These calculated values have been blurred a little, so none is exact

Q: What does approximate HSE06 give for a nearest-neighbor pair of interstitial H and Cl on the O site in cuprite (Cu2O)?
A: The equilibrium binding energy at the valence band's top is 0 eV.

Q: What does approximate HSE06 give for a nearest-neighbor pair of a fluorine interstitial and a C_Ge substitution in α-Ge?
A: The fixed-charge binding energy (q = +1) is 0.17 eV.

Task: estimate the approximate HSE06 result for niobium in place of one molybdenum atom beside chlorine in place of one sulfur atom in 2H-MoS2 in P63/mmc.
Answer: neutral binding energy 2.2 eV

Q: What does approximate HSE06 give for substitutional lanthanum on the strontium sublattice next to a vacant oxygen site in tetragonal SrTiO3 in I4/mcm (remark: sensitive to the host's soft mode; the perfect host can distort, which the reference lacks)?
A: The binding energy (Fermi level at the conduction band's bottom) is -0.29 eV.

Q: What does approximate HSE06 give for the B_Ga-In_Ga complex in wurtzite GaN?
A: The binding energy (Fermi level at mid-gap) is -0.01 eV.

Q: What does approximate HSE06 give for a nearest-neighbor pair of a titanium atom occupying a silicon site and a Mg_Si substitution in β-Si3N4?
A: The (0/-1) level measured from the valence band maximum is 0.81 eV.

Task: estimate the approximate HSE06 result for a nearest-neighbor pair of an oxygen vacancy and a vacancy on the oxygen site in α-Al2O3.
Answer: ε(0/-1) referenced to the valence band edge 7.08 eV

Task: estimate the approximate HSE06 result for F at an O site paired with a Ge vacancy in rutile GeO2 (remark: F_O–v_Ge can rearrange into a lower defect; v_Ge(-4) may not be converged; v_Ge can rearrange into a lower defect).
Answer: reaction energy gain for F_O(+1) + v_Ge(-4) → F_O–v_Ge(-3) 3.05 eV

Q: What does approximate HSE06 give for N on C's site next to interstitial H in β-SiC?
A: The equilibrium binding energy at the conduction band's bottom is 0.53 eV.

Task: estimate the approximate HSE06 result for the nearest-neighbour configuration of H at an interstitial site and Te substituting for P in zinc-blende GaP in F-43m (remark: Te_P–H_i(+2) is lower with its parts further apart).
Answer: binding energy when E_F lies at the valence band's top -0.18 eV

Q: What does approximate r2SCAN give for Zr_int in the +4 charge state in BN (zinc-blende) (remark: In r2SCAN a form with the displaced host atom further from the guest, or the host further rearranged, lies up to 0.6 eV below the lowest compact form)?
A: The migration energy (in all three dimensions) is 3.34 eV.

Q: What does approximate HSE06 give for a nearest-neighbor pair of a H atom at an interstitial site and a missing Zr atom in HfZrO4 in Pc (an ordered alloy) (remark: v_Zr–H_i(-5) may not be converged)?
A: The ε(-3/-5) − E_V is 5.23 eV.

Task: estimate the approximate HSE06 result for a silicon vacancy in SiGe, ordered as zinc blende (the real alloy is random).
Answer: -2/-3 ionization level above the VBM 0.96 eV

Q: What does approximate HSE06 give for the nearest-neighbour configuration of Al occupying one Hf site and Ta on the Hf sublattice in monoclinic HfO2 in P21/c?
A: The 0/-1 thermodynamic level (from VBM) is 5.18 eV.

Q: What does approximate HSE06 give for the In-on-Ga substitution adjacent to one B atom in place of a host Ga atom in zinc-blende GaAs in F-43m?
A: The binding energy (positive if they attract) (B_Ga(0) + In_Ga(0) → B_Ga–In_Ga(0)) is -0.46 eV.

Q: What does approximate HSE06 give for Ga on Si's site next to N on O's site in α-quartz SiO2?
A: The binding energy associated with Ga_Si(-1) + N_O(0) → Ga_Si–N_O(-1) is 0.35 eV.

Q: What does approximate HSE06 give for the gallium vacancy beside tungsten at an indium site in crystalline InGaZnO4, with Ga and Zn ordered in rows (remark: W_In–v_Ga(0) can rearrange into a lower defect; W_In–v_Ga can rearrange into a lower defect; the host may rearrange around v_Ga(0); v_Ga can rearrange into a lower defect)?
A: The binding energy for all-neutral constituents is 5.68 eV.

Task: estimate the approximate r2SCAN result for Ar migration by the interstitial mechanism in CdTe in F-43m (zinc-blende, charge 0).
Answer: activation energy for migration (in all three dimensions) 0.99 eV

Task: estimate the approximate HSE06 result for a vacant Al site with Ca on the Al sublattice as its nearest neighbour in wurtzite AlN (remark: Ca_Al–v_Al can rearrange into a lower defect).
Answer: transition level below conduction band (-2/-3) 2.59 eV

Q: What does approximate HSE06 give for a complex of N at a site normally held by Te and Al occupying one Zn site at nearest-neighbour separation in ZnTe in F-43m?
A: The binding energy of the pair in charge state 0 is 1.24 eV.

Task: estimate the approximate r2SCAN result for B in interstitial configuration in Cu in Fm-3m (fcc).
Answer: migration barrier (in all three dimensions) 0.61 eV

Task: estimate the approximate HSE06 result for Ge on the Si site paired with a Si interstitial in diamond cubic Si.
Answer: pair binding energy (Ge_Si(0) + Si_i(0) → Ge_Si–Si_i(0)) 0.3 eV

Q: What does approximate HSE06 give for the Ge_Zr-Ge_Zr complex in monoclinic ZrO2?
A: The -2/-4 thermodynamic level below the CBM is 1.3 eV.

Task: estimate the approximate HSE06 result for As(i) in charge state -1 in Sc2O3 in Ia-3 (bixbyite).
Answer: migration barrier (in all three dimensions) 1.13 eV